ML estimates (not simulated directly).

Calculations on BL Na₂Hf(OH)₆ with ML-r2SCAN+rVV10 (remark: this method failed a lab check) yield a work of separation of 0.456 J/m².
With ML-r²SCAN, we obtain for O₂NiGe₂ (P4/mbm, tetragonal) a predicted band gap of 0.00 eV.
With ML-r²SCAN, we obtain for NdB₃N₄ (P6̄2c, hexagonal) (remark: 4f levels left out) a predicted band gap of 2.22 eV.
Calculations on Cd₄Cu₃SnO₉ (Cmmm, orthorhombic) with ML-r²SCAN yield a mean electron mass of 0.52 m_e.
With ML-r²SCAN, we obtain for Ba2Ru5P (I4mm) a bulk modulus of 79 GPa.
With ML-r²SCAN, we obtain for In in dilute solid solution in Ni (nickel) a heat of solution from its element of 0.38 eV.
With ML-r²SCAN, we obtain for NiHf₃S₆ (I4₁/amd, tetragonal) a shear modulus of 41.5 GPa.
With ML-r2SCAN+rVV10, we obtain for monolayer MoSSe (Se side down) on Sc(10-10) a unrelaxed work of separation of 2.56 J/m².
Calculations on Rh(001) on YAlO3(100) (orthorhombic perovskite structure) with ML-r2SCAN+rVV10 with HSE06 band edges yield an electron barrier of 3.70 eV.
Calculations on Hf₃₁.₉Sr₃.₉O₅₇.₁N₇.₁ glass with ML-r2SCAN with HSE06's shift (remark: a learned potential made the glass; this method failed a lab check) yield a predicted Tauc gap of 4.31 eV.
Calculations on Sr₃Al₂O₆ (tristrontium aluminate) (R3̄, rhombohedral) with ML-PBE0 yield an electronic permittivity of 2.86.
Calculations on Si-doped B₂O₃ glass (23 cation % Si) with ML-r²SCAN (remark: a learned potential made the glass) yield a static dielectric constant of 3.64.
With ML-r2SCAN+rVV10, we obtain for Zn-Si-Al-Sn-O glass (cation ratio Zn:Si:Al:Sn = 52:26:18:4) (remark: a learned potential made the glass) a formation energy of -2.34 eV/atom.
Calculations on monolayer WSSe (S side down) on Fe(100) with ML-r2SCAN+rVV10 yield a unrelaxed work of separation of 1.27 J/m².
With ML-r²SCAN, we obtain for Pd₂IrAl (I4̄m2, tetragonal) a predicted band gap of 0.00 eV.
With ML-r2SCAN+U, we obtain for Ba3Zr2VO9 (C2/m) (remark: without LO-TO splitting) a top optical phonon of 792 cm-1.
Calculations on α-Al (111)/tetragonal Sr₂TiO₄ (001) with ML-r2SCAN+rVV10 (remark: this method failed a lab check) yield a work of separation of 1.10 J/m².
With ML-r2SCAN+rVV10, we obtain for the Zr (0001)/rutile-type GeO₂ (100) interface (remark: this method failed a lab check) a work of separation of 4.68 J/m².
With ML-r²SCAN, we obtain for Ca₃Ta₂O₇ (I4/mmm, tetragonal) a shear modulus of 80 GPa.
Calculations on ML SnS on a Sb (011̄2) electrode with ML-r2SCAN+rVV10 with HSE06 band edges (remark: this method failed a lab check) yield an electron barrier of 1.06 eV.
With an ML model of a dielectric-dependent hybrid + spin-orbit coupling, we obtain for the interface of PbSnO₃ with Ba₀.₅Pb₀.₅SnO₃ (substrate: LaAl₀.₂₅Sc₀.₇₅O₃(001)) (remark: this method failed a lab check) an electron barrier from the first layer into the second of -0.40 eV.
Calculations on a (101̄) slab of Y₄In₂O₉ (P2₁/c, monoclinic) with ML-r²SCAN yield a surface energy of 1.16 J/m2.
With ML-r²SCAN, we obtain for Pb2SiSe6 (I-42d) an electronic permittivity by r2SCAN of 9.2.
Calculations on an I-for-Te substitution (I_Te) in Sb₂TeSe₂ (R3m, rhombohedral) with ML-HSE (remark: further charges may be stable) yield a transition level above valence band (+1/0) of 0.69 eV.